Estimated by a model fitted to DFT

compound	space group	system	theory	remark	result
wurtzite GaN	-	single Si atom replacing Ga with the Mn interstitial as its nearest neighbour	estimated HSE06	-	Fermi-level-dependent binding energy at the conduction band's bottom 0.14 eV
wurtzite AlN	-	substitutional lanthanum on the aluminum sublattice beside boron at an aluminum site	ML-HSE06	-	complex binding energy with E_F at the conduction band's bottom 0.67 eV
wurtzite ZnO	P63mc	single O vacancy with the Re-on-Zn substitution as its nearest neighbour	ML-estimated HSE06	shallow levels aren't counted	(+5/+4) level measured from the valence band maximum 0.36 eV
zinc-blende InP	-	Al on In's site next to P on In's site	surrogate HSE06	-	binding energy with pair and constituents neutral 0.11 eV
beta-Si3N4	-	single O atom replacing N with Li on the Si sublattice as its nearest neighbour	ML-HSE06	shallow levels aren't counted	ε(+1/0) − E_V 0.31 eV
HfO2	-	As(i) carrying total charge +5, monoclinic	ML-estimated r2SCAN	-	kinetic barrier to long-range diffusion 2.86 eV
bulk 2H-WS2	-	single P atom replacing W directly beside Mg occupying one W site	surrogate HSE06	shallow levels aren't counted	ε(-2/-3) referenced to the valence band edge 1.14 eV
α-quartz SiO2	-	Ga on O's site next to Mg on Si's site	surrogate HSE06	-	binding energy at E_F = the conduction band's bottom -1.68 eV
zinc-blende CdTe	-	Ag_Cd-Ag_Cd complex	ML-HSE06	-	association energy for Ag_Cd(-1) + Ag_Cd(0) → Ag_Cd–Ag_Cd(-1) 0.09 eV
Al2O3	C2/m	Ni_Al with a neighbouring V_Al in the -2 charge state, θ-phase	ML-estimated r2SCAN	-	rate-limiting migration barrier 2.88 eV
fluorite CeO2	-	Y occupying one Ce site next to Na occupying one Ce site	ML-HSE06	shallow levels aren't counted	0/-1 level, VBM-referenced 0.9 eV
zinc-blende ZnS	-	+1 state of Ta_Zn with a neighbouring V_Zn	surrogate HSE06	-	migration barrier 1.73 eV
monoclinic ZrO2	P21/c	vanadium hopping between interstitial positions, monoclinic, q=+2	estimated HSE06	-	migration barrier 2.76 eV
HfZrO4	Pc	N occupying one O site in the first coordination shell of an empty Hf lattice site, an ordered alloy	ML-predicted HSE06	-	stabilization energy of the pair in N_O(+3) + v_Hf(0) → N_O–v_Hf(+3) 5.52 eV
silicon	-	one K atom in an interstitial position next to substitutional Se on the Si site	ML-estimated HSE06	-	binding energy (attraction positive) for Se_Si(+1) + K_i(+1) → Se_Si–K_i(+2) -0.14 eV
cubic BN	-	Hf replacing a B atom paired with a Mg_B substitution	ML-estimated HSE06	-	binding energy (positive if they attract) (Fermi level at mid-gap) 0.89 eV
SiC	-	interstitial Mn atoms with charge +1, 4H	ML-estimated r2SCAN	-	migration barrier 3.37 eV
zinc-blende AlAs	-	Ga(i) [+3]	ML-r2SCAN	-	activation energy for migration 1.16 eV
beta-Ga2O3	C2/m	C replacing a Ga atom paired with a Re atom occupying a Ga site	estimated HSE06	-	complex binding energy with E_F at the conduction band's bottom 0.64 eV
zinc-blende GaAs	F-43m	H_i defect as a nearest neighbour of C on the As sublattice	estimated HSE06	-	complex binding energy with E_F at mid-gap 1.36 eV
rock-salt MgO	-	Mn on Mg's site next to Na on Mg's site	surrogate HSE06	shallow levels aren't counted	position of the 0/-1 level above the VBM 2.88 eV
bixbyite In2O3	-	one Sn atom in place of a host In atom in the first coordination shell of one Re atom in place of a host In atom	ML-HSE06	shallow levels aren't counted	transition level above valence band (+4/+3) 1.59 eV
ZnSe	-	S_i in charge state +2, zinc-blende	surrogate HSE06	-	migration barrier 0.91 eV
diamond (C)	-	one Sr atom in place of a host C atom adjacent to Au occupying one C site	estimated HSE06	shallow levels aren't counted	-1/-2 thermodynamic level (from VBM) 4.34 eV
Si2N2O	Cmc21	1NN complex of the Sb-on-Si substitution with F occupying one N site	ML-estimated HSE06	-	complex binding energy for total charge +3 -1.35 eV
zircon, ZrSiO4	-	single Cu interstitial with the Sn-on-Si substitution as its nearest neighbour	ML-predicted HSE06	shallow levels aren't counted	E(+2/+1) − E_VBM 2.15 eV
GaSb	F-43m	La migration by the interstitial mechanism, zinc-blende, charge +3	ML-predicted r2SCAN	-	diffusion barrier 1.49 eV
hafnon, HfSiO4	-	substitutional Ta on the Hf site and an empty Si lattice site side by side	surrogate HSE06	-	binding energy of the neutral pair 3.7 eV
rhombohedral LaAlO₃	-	interstitial vanadium diffusion, q = +3	ML-estimated r²SCAN	-	migration barrier 1.83 eV
tetragonal SrTiO3	-	nearest-neighbor pair of Na replacing a Sr atom and a C atom occupying a Sr site	ML-HSE06	shallow levels aren't counted	(+1/-1) level measured from the valence band maximum 2.37 eV
fluorite CaF2	-	Na on the Ca sublattice and the Co interstitial on neighbouring sites	ML-predicted HSE06	-	complex binding energy for total charge 0 0.77 eV
rutile GeO2	P42/mnm	C at an interstitial site adjacent to interstitial Cu	ML-predicted HSE06	-	fixed-charge binding energy for C_i(+1) + Cu_i(+1) → C_i–Cu_i(+2) 0.43 eV